Learned estimates of DFT results for known or invented materials (not first-principles results)

| compound | symmetry | case | theory | remark | result |
|---|---|---|---|---|---|
| InKS<sub>4</sub>Sc<sub>2</sub> | P2/m, monoclinic | sulfur-site bromine, at the chemical potential limit most favorable to the defect | ML-r²SCAN with HSE06 band edges | further charges may be stable | midgap formation energy 1.02 eV |
| Ca<sub>2</sub>N<sub>3</sub>Nb | C2/c, monoclinic | native niobium interstitial, at the chemical potential limit most favorable to the defect | ML-r²SCAN with HSE06 band edges | further charges may be stable | midgap formation energy 2.98 eV |
| AsGa | P6<sub>3</sub>mc, hexagonal | gallium-site zirconium | an ML model of the study of a defect (r²SCAN, against HSE06's band edges) | further charges may be stable | ΔE<sub>f</sub> of the defect at midgap under optimal growth conditions for its formation 2.26 eV |
| GaP | F-43m | Ge on P's site, in the growth that favours it most | ML-r²SCAN with HSE06 band edges | further charges may be stable | midgap formation energy 0.32 eV |